A fitted model's guesses for materials that may not exist (not first-principles results):

[ML-DFT-r2SCAN] UCrO [P4/nmm, No. 129]: absorption cross section per particle volume (C_abs/V) for a small sphere immersed in water, 700 to 1350 nm = 4.6 μm²/μm³
[ML-DFT-r2SCAN] Rh3PtGa4 [I4/mmm, No. 139]: absorption cross section per particle volume (C_abs/V) for a small sphere immersed in water, 700 to 1350 nm = 7.3 μm²/μm³
[ML-DFT-r2SCAN] Co2Ga6Sn [P3m1]: absorption cross section per particle volume (C_abs/V) for a small sphere immersed in water, 700 to 1350 nm = 3.7 μm²/μm³
[ML-DFT-r2SCAN] Ti6Al16Zn4Ag3Rh7 [P2/m]: absorption cross section per particle volume (C_abs/V) for a small sphere immersed in water, 700 to 1350 nm = 4.6 μm²/μm³
[ML-DFT-r2SCAN] Zr3CuIr2In2Sc [Amm2, No. 38]: absorption cross section per particle volume (C_abs/V) for a small sphere immersed in water, 700 to 1350 nm = 3.8 μm²/μm³
[ML-DFT-r2SCAN] Sr2Zn3RhAu2 [P-3m1, No. 164]: absorption cross section per particle volume (C_abs/V) for a small sphere immersed in water, 700 to 1350 nm = 6.1 μm²/μm³
[ML-DFT-r2SCAN] CaCo4Sb11 [P2/m]: absorption cross section per particle volume (C_abs/V) for a small sphere immersed in water, 700 to 1350 nm = 2.6 μm²/μm³
[ML-DFT-r2SCAN] ScTi2Rh2 [Cmcm]: absorption cross section per particle volume (C_abs/V) for a small sphere immersed in water, 700 to 1350 nm = 4.8 μm²/μm³
[ML-DFT-r2SCAN] Pd2Au8In [C2/m]: absorption cross section per particle volume (C_abs/V) for a small sphere immersed in water, 700 to 1350 nm = 4.2 μm²/μm³
[ML-DFT-r2SCAN] Cr9Pd2Ge [P4/mmm]: absorption cross section per particle volume (C_abs/V) for a small sphere immersed in water, 700 to 1350 nm = 4.6 μm²/μm³
[ML-DFT-r2SCAN] scandium trialuminide [I4/mmm, No. 139]: absorption cross section per particle volume (C_abs/V) for a small sphere immersed in water, 700 to 1350 nm = 5.0 μm²/μm³
[ML-DFT-r2SCAN] NdCr2S2 [I4/mmm, No. 139]: absorption cross section per particle volume (C_abs/V) for a small sphere immersed in water, 700 to 1350 nm = 7.1 μm²/μm³
[ML-DFT-r2SCAN] Sc5Ni4Rh [P4/mmm]: absorption cross section per particle volume (C_abs/V) for a small sphere immersed in water, 700 to 1350 nm = 8.2 μm²/μm³
[ML-DFT-r2SCAN] Mg5Nb3Al8 [P4_1, No. 76]: absorption cross section per particle volume (C_abs/V) for a small sphere immersed in water, 700 to 1350 nm = 4.0 μm²/μm³
[ML-DFT-r2SCAN] Y3HfZr12 [P4/mmm, No. 123]: absorption cross section per particle volume (C_abs/V) for a small sphere immersed in water, 700 to 1350 nm = 4.6 μm²/μm³
[ML-DFT-r2SCAN] Ti2NbCu3Ir18 [F-43m, No. 216]: absorption cross section per particle volume (C_abs/V) for a small sphere immersed in water, 700 to 1350 nm = 2.9 μm²/μm³
[ML-DFT-r2SCAN] Sr3La14Pd2Pt21Au29 [Fmmm, No. 69]: absorption cross section per particle volume (C_abs/V) for a small sphere immersed in water, 700 to 1350 nm = 5.2 μm²/μm³
[ML-DFT-r2SCAN] Dy2ZrNi3 [C2/m]: absorption cross section per particle volume (C_abs/V) for a small sphere immersed in water, 700 to 1350 nm = 5.2 μm²/μm³
[ML-DFT-r2SCAN] SnGe6As2Pd2Au3 [C2/m, No. 12]: absorption cross section per particle volume (C_abs/V) for a small sphere immersed in water, 700 to 1350 nm = 3.6 μm²/μm³
[ML-DFT-r2SCAN] NiPt3 [I4/m]: absorption cross section per particle volume (C_abs/V) for a small sphere immersed in water, 700 to 1350 nm = 2.5 μm²/μm³
[ML-DFT-r2SCAN] Zr2RhAu [Amm2, No. 38]: absorption cross section per particle volume (C_abs/V) for a small sphere immersed in water, 700 to 1350 nm = 5.0 μm²/μm³
[ML-DFT-r2SCAN] Mg5Ru2Ni [Pbam, No. 55]: absorption cross section per particle volume (C_abs/V) for a small sphere immersed in water, 700 to 1350 nm = 5.5 μm²/μm³
[ML-DFT-r2SCAN] HfTiCSe [P-6m2, No. 187]: absorption cross section per particle volume (C_abs/V) for a small sphere immersed in water, 700 to 1350 nm = 6.1 μm²/μm³
[ML-DFT-r2SCAN] LiB18N18 [Pccm, No. 49]: absorption cross section per particle volume (C_abs/V) for a small sphere immersed in water, 700 to 1350 nm = 4.5 μm²/μm³
[ML-DFT-r2SCAN] YTi2Ru [P4/mmm, No. 123]: absorption cross section per particle volume (C_abs/V) for a small sphere immersed in water, 700 to 1350 nm = 4.4 μm²/μm³
[ML-DFT-r2SCAN] Cr6In3Ru3Pt6C7 [Pmmn, No. 59]: absorption cross section per particle volume (C_abs/V) for a small sphere immersed in water, 700 to 1350 nm = 4.2 μm²/μm³
[ML-DFT-r2SCAN] PdAu2Ge4 [P2/m, No. 10]: absorption cross section per particle volume (C_abs/V) for a small sphere immersed in water, 700 to 1350 nm = 3.7 μm²/μm³
[ML-DFT-r2SCAN] SrAg2Rh3 [C2/m, No. 12]: absorption cross section per particle volume (C_abs/V) for a small sphere immersed in water, 700 to 1350 nm = 4.0 μm²/μm³
[ML-DFT-r2SCAN] Sc3Mn4Al12Ga [Pmm2, No. 25]: absorption cross section per particle volume (C_abs/V) for a small sphere immersed in water, 700 to 1350 nm = 4.3 μm²/μm³
[ML-DFT-r2SCAN] Pd5Pb3 [Pmmn, No. 59]: absorption cross section per particle volume (C_abs/V) for a small sphere immersed in water, 700 to 1350 nm = 4.5 μm²/μm³
[ML-DFT-r2SCAN] ZrRhCu2 [I-4m2, No. 119]: absorption cross section per particle volume (C_abs/V) for a small sphere immersed in water, 700 to 1350 nm = 3.8 μm²/μm³
[ML-DFT-r2SCAN] YZr4Zn6Ir [P-4m2, No. 115]: absorption cross section per particle volume (C_abs/V) for a small sphere immersed in water, 700 to 1350 nm = 4.5 μm²/μm³